ML-HSE gives K2RbGeF5(100) surface (P4/mbm) (from the bulk band edges) an ionization energy of 5.32 eV.

ML-r²SCAN+rVV10 predicts that the (010) surface of Sr3Sb4 (Fdd2) (from the bulk band edges) has an ionization energy of 3.79 eV.

ML-r²SCAN+rVV10 gives the (2-1-13) surface of potassium lithium yttrium chloride (KLi2YCl6) (R3) (from the bulk band edges) an ionization energy of 8.06 eV.

ML-r²SCAN gives BaCO3(10-1) surface (C2/m) (from the bulk band edges) an ionization energy of 5.59 eV.